Estimated by a model fitted to DFT

monoclinic HfO2, interstitial Cr next to interstitial Cr by ML-HSE06 => binding energy for Cr_i(0) + Cr_i(+1) → Cr_i–Cr_i(+1) 0.81 eV
wurtzite BeO [P63mc], Ca_Be-F_i pair by surrogate HSE06 => binding energy for Ca_Be(0) + F_i(0) → Ca_Be–F_i(0) 1 eV
wurtzite ZnO, F_O substitutional defect paired with a single C atom replacing O at nearest-neighbour distance by estimated HSE06 => stabilization energy of the pair in C_O(0) + F_O(+1) → C_O–F_O(+1) 0.12 eV
rhombohedral LaAlO3 [R-3c], Sr on Al's site next to Zr on Al's site by ML-predicted HSE06 => complex binding energy with E_F at the conduction band's bottom 0.19 eV